| formula | symmetry | system | method | remark | result |
|---|---|---|---|---|---|
| Sc2FeO4 | I41/amd | - | ML-r2SCAN meta-GGA | - | ΔEf -3.07 eV/atom |
| Ca4Al6O12S | I-43m | - | ML-r²SCAN+rVV10 | - | ΔEf -3.32 eV/atom |
| fcc Th (100)/anti-Ruddlesden-Popper Ca4P2O (001) interface | - | - | ML-r²SCAN+rVV10 | this method failed a lab check | separation work 1.08 J/m^2 |
| CaIn2S4 | Cccm | neutral missing indium atom (VIn), in the indium-rich limit | ML-r2SCAN meta-GGA | - | formation energy E_f 4.33 eV |